At the ML-DFT (r2SCAN) level, Cs3InGa8 (I-4m2) (temperature: 300) shows an isotopically pure average lattice thermal conductivity at room temperature (r2SCAN, BTE) of 0.93 W m⁻¹ K⁻¹.

According to ML-r2SCAN+rVV10 with HSE06 band edges, an Os(10-10) contact to ML PbI2 (remark: this method failed a lab check) has an electron Schottky barrier of 0.22 eV.

According to ML-hybrid DFT (HSE06), interstitial Cu in SnCu2S2 (Pnma) (remark: further charges may be stable) has a (+/0) thermodynamic transition level above the valence band edge of 1.21 eV.

At the ML-DFT (r2SCAN) level, Ba2CdCaO4 (P2/m) shows an estimated band gap E_g of 2.26 eV.

According to ML-DFT (PBEsol), YCoGaSi2 (I-4m2) has a bulk modulus B of 129 GPa.

According to ML-DFT (r2SCAN), Pd5Ag2Zn (I4/mmm) has a bulk modulus B of 155 GPa.

At the ML-hybrid DFT (HSE06) level, zirconium replacing lanthanum (Zr_La) in La2O3 (Fdd2) (remark: further charges may be stable) shows a (+/0) thermodynamic transition level above the valence band edge of 4.55 eV.

At the ML-DFT (r2SCAN) level, amorphous Ge49Sb25Se20Te6 (remark: a learned potential made the glass) shows a zero-frequency dielectric constant of 28.5.

At the ML-r2SCAN+rVV10 with HSE06 band edges level, CuAu(101) in contact with LiAlO2(100) shows an electron Schottky barrier of 2.82 eV.

At the ML-r2SCAN+rVV10 with HSE06 band edges level, a R-3m Sb(01-15)/I-42d AgInS2(110) stack (remark: this method failed a lab check) shows an electron Schottky barrier of 0.27 eV.

At the ML-DFT (r2SCAN) level, Pb2Y2O7 (Fd-3m) shows an isotopically pure average lattice thermal conductivity at room temperature (r2SCAN, BTE) of 4.4 W m⁻¹ K⁻¹.

At the ML-DFT (PBEsol) level, Li6HfAlI3O5 (Cmme) shows a G-modulus of 15.8 GPa.

According to ML-DFT (r2SCAN), C12H8N6 (P21/c) has a direction-averaged coefficient of linear thermal expansion (CLTE) at room temperature of 22.4 ppm/°C.

At the ML-DFT (r2SCAN) level, Fe3Ge on a Ge(110) substrate shows a specific interface energy γ_i of 2.06 J m⁻².

At the ML-DFT (r2SCAN) level, a neutral vacant ruthenium site (Va_Ru) in MgVRu2 (P4/mmm) (Ru-rich) shows an E_form of 1.89 eV.

According to ML-DFT (r2SCAN), Ta2PbC (P63/mmc) has a bulk resistivity at room temperature of 18.7 μΩ·cm.